Surrogate-model predictions

zinc telluride, defect pair of a gallium-on-zinc substitution and vanadium at an interstitial site by surrogate HSE06 (remark: shallow levels aren't counted) → transition level ε(+2/+1) measured down from the CBM 0.86 eV